Surrogate-model predictions for known or invented materials.

With ML-DFT (r2SCAN), we obtain for Ti2F (R-3m) a formation energy of -1.48 eV per atom.
Calculations on Mg2RhVO6 (P2_1/c, monoclinic) with ML-r2SCAN+U yield a formation energy of -2.24 eV per atom.